# ML estimates for known or invented materials (not first-principles results)

formula	space group	case	functional	remark	result
glassy TiHfOxNy (Ti:Hf = 79:21, O:N = 17:83)	-	-	ML-r²SCAN	a learned potential made the glass	static dielectric constant 34
C18H14N4O2S	P-1, no. 2	-	ML-r2SCAN+rVV10	-	predicted band gap 2.4 eV
Ni3Ge/3C-SiC (001) stack	-	-	ML-r²SCAN	-	interface energy 1.4 J/m²
AgZnInTe3	Cm, no. 8	tantalum atom occupying an indium lattice site (Ta_{In})	ML-HSE	further charges may be stable	transition level above valence band (0/-1) 1.2 eV
ScInGa10Bi4O24	P-6c2	-	ML-r²SCAN	-	predicted band gap 3.3 eV
BiNbSe2	R-3m, no. 166	-	ML-r²SCAN	-	bulk modulus 68 GPa
Rb5TlSe4	Pmmn, no. 59	-	ML-r2SCAN+rVV10	-	formation energy -1.1 eV per atom
Ge4SeS3	P-1, no. 2	aluminum atom occupying a germanium lattice site (Al_{Ge})	an ML model of the study of a defect (r2SCAN+rVV10, against HSE06's band edges)	further charges may be stable	defect's formation energy in mid-gap, under the growth that favours it 1.7 eV
Ga5As3S3(010) surface	I212121, no. 24	-	ML-r2SCAN+rVV10	-	ionization energy 5.9 eV
Ca3ZrGa3O9	Ama2	at 300 K	ML-r²SCAN	-	isotopically pure lattice thermal conductivity 2.0 W/(m K)
IrO2 (110) (P42/mnm)/RbBr (100) (Fm-3m) stack, fit 3	-	-	ML-r2SCAN+rVV10 with HSE06 band edges	this method failed a lab check	electron barrier 2.5 eV
ZrAuIn	P-62m, no. 189	-	ML-TASK	-	predicted band gap 0.0 eV
KMgInP2	P2/m	temperature: 300	ML-r²SCAN	-	mean lattice thermal conductivity with one isotope of each element at 300 K by the Boltzmann equation in r2SCAN 3 W/(m K)
Cu6GaGe	P4/mmm, no. 123	-	ML-HSE	-	predicted band gap 0.0 eV
1L ZrSe2/Pt3Sn (111)	-	-	ML-r2SCAN+rVV10	-	unrelaxed work of separation 1.0 J/m²
GaAlGe5O13	P-1, no. 2	Ge–Ga exchange defect, charge: 0	ML-r²SCAN	-	energy to exchange two nearby atoms 0.3 eV
TaB2/GaN (0001) stack	-	-	ML-r2SCAN with HSE06 band edges	this method failed a lab check	electron barrier 1.6 eV
Nb3In/GaAs (110) stack	-	-	ML-r²SCAN	-	interface energy 0.5 J/m²
Hf6Sn2P	P-62m	neutral Hf vacancy, Hf-rich	ML-r²SCAN	-	formation energy 2.4 eV
melt-quenched amorphous Fe0.61Nb0.15B0.24	-	-	ML-r²SCAN	a learned potential made the glass; the modulus is about 15% above a fully relaxed glass's	Young's modulus 179 GPa
C2F7N7	Pnma, no. 62	-	ML-r2SCAN+rVV10	-	hole mass 12 m_e
YCu5/BeTe (001) stack	-	-	ML-r2SCAN with HSE06 band edges	this method failed a lab check	electron barrier 1.5 eV
Cu2MgSiTe4	I-4, no. 82	-	ML-r²SCAN	-	electronic permittivity by r2SCAN 10
glassy BAlOxNy (B:Al = 94:6, O:N = 50:50)	-	-	ML-r2SCAN+rVV10	a learned potential made the glass	Young's modulus 91 GPa